# Approximate values from a learned model (not first-principles results)

Formula; Symmetry; Case; Functional; Median vg of heat-carrying phonons [km/s]
Br6F9K3Sn3V2; P1; at 300 kelvin; ML-r2SCAN+U+rVV10; 1.42
FrCuMgSe2; Cmme; at 300 K; ML-r2SCAN+rVV10; 1.36
TaCo2BiPO7; P63/mmc; at 300 K; ML-DFT (r2SCAN); 2.31
Ca3O7Pb2; Cmc21; at 300 kelvin; ML-DFT (r2SCAN); 2.59
CaO5Se2; P21/c; at 300 kelvin; ML-DFT (r2SCAN); 1.96
CdMg4Mn3Se8; Cm; at 300 kelvin; ML-r2SCAN+rVV10; 2.02
Bi2Ge3Te6; R3m; at 300 kelvin; ML-r2SCAN+rVV10; 1.22
B2MgO5Sr; P21/c; at 300 kelvin; ML-DFT (r2SCAN); 2.98
B2C2F3N4Rb; C2/c; at 300 kelvin; ML-DFT (r2SCAN); 2.45
HgSe2Zn; Pna21; at 300 kelvin; ML-r2SCAN+rVV10; 1.38
BaCa2O12Sc6; P-6; at 300 kelvin; ML-DFT (r2SCAN); 3.56
CuSbS2; I-42d; at 300 K; ML-r2SCAN+rVV10; 1.80
O6PbSnTi; P42nm; at 300 kelvin; ML-r2SCAN+U; 3.07
KLuS2; P63/mmc; at 300 kelvin; ML-r2SCAN+rVV10; 2.17
Fe10Mn4O21; C2/c; at 300 kelvin; ML-r2SCAN+U; 3.71
Ge3SiSn; Cm; at 300 kelvin; ML-DFT (r2SCAN); 2.56
AgScSeTe; Cmm2; at 300 kelvin; ML-r2SCAN+rVV10; 1.66
BeSe2Sr; I-42d; at 300 kelvin; ML-DFT (r2SCAN); 1.95
CdClF; P4/nmm; at 300 kelvin; ML-DFT (r2SCAN); 2.09
Cu2MgGeTe4; I-4; at 300 K; ML-r2SCAN+rVV10; 1.88
Co2SSe3W; Cm; at 300 kelvin; ML-DFT (r2SCAN); 2.07
As2CrF2MgO8V; P-1; at 300 kelvin; ML-r2SCAN+U; 3.39
RbAsWO6; P-1; at 300 K; ML-DFT (r2SCAN); 2.08
BeHgSe2; Pmn21; at 300 kelvin; ML-r2SCAN+rVV10; 1.63